{"compound": "Al3 Co1 Sc3 Si2", "space_group": "No. 189", "method": "ML-r2SCAN meta-GGA", "elastic shear modulus [GPa]": 91}
{"compound": "Mo1 Nb1 Ru1 V1", "space_group": "No. 216", "method": "ML-r2SCAN meta-GGA", "elastic shear modulus [GPa]": 108}
{"compound": "Ni4 Sn1 Zn3", "space_group": "No. 12", "method": "ML-r2SCAN meta-GGA", "elastic shear modulus [GPa]": 48.1}
{"compound": "Al2 Cl1 Rh1", "space_group": "No. 129", "method": "ML-r2SCAN meta-GGA", "elastic shear modulus [GPa]": 20.5}
{"compound": "O2 Se1 Te1 Th2", "space_group": "No. 129", "method": "ML-r²SCAN+rVV10", "elastic shear modulus [GPa]": 53}
{"compound": "NbMoSi4", "space_group": "P4/mmm", "method": "ML-r2SCAN meta-GGA", "elastic shear modulus [GPa]": 169}
{"compound": "Pd1 Sc5", "space_group": "No. 123", "method": "ML-r2SCAN meta-GGA", "elastic shear modulus [GPa]": 36.3}
{"compound": "Hf1 In14 La12 Ni32 Ta1", "space_group": "No. 8", "method": "ML-r2SCAN meta-GGA", "elastic shear modulus [GPa]": 35.1}
{"compound": "Te4ZnS8", "space_group": "P-1", "method": "ML-r2SCAN meta-GGA", "elastic shear modulus [GPa]": 8.8}
{"compound": "ordered YIn0.25Ga0.75", "space_group": "No. 25", "method": "ML-r2SCAN meta-GGA", "elastic shear modulus [GPa]": 43.9}
{"compound": "F5 Li1 Te1", "space_group": "No. 9", "method": "ML-r2SCAN meta-GGA", "elastic shear modulus [GPa]": 12.1}
{"compound": "Cu10 Mg6 Ru5 Zr9", "space_group": "No. 123", "method": "ML-r2SCAN meta-GGA", "elastic shear modulus [GPa]": 54}
{"compound": "Nb1 O9 Sr3 Ti2", "space_group": "No. 164", "method": "ML-r2SCAN meta-GGA", "elastic shear modulus [GPa]": 110}
{"compound": "Al6 Th5 Y1", "space_group": "No. 71", "method": "ML-r2SCAN meta-GGA", "elastic shear modulus [GPa]": 35.4}
{"compound": "In4 S8 Sb1", "space_group": "No. 8", "method": "ML-r2SCAN meta-GGA", "elastic shear modulus [GPa]": 11.6}
{"compound": "Y2PdTe", "space_group": "R3m", "method": "ML-r²SCAN+rVV10", "elastic shear modulus [GPa]": 28.7}